Co(0001)/zinc blende-structured SiC(110) stack by ML-r2SCAN+rVV10 (remark: this method failed a lab check) => ideal work of separation (W_sep) 3.54 J/m^2